These calculated values have been blurred a little, so none is exact

When the Al–Zn complex (Al_Ga–Zn_Ga) in monoclinic indium gallium zinc oxide (InGaZnO4) in P2/m (an ordered alloy) is calculated with approximate HSE, the E_b (> 0 is attractive) for neutral defects is 0.15 eV.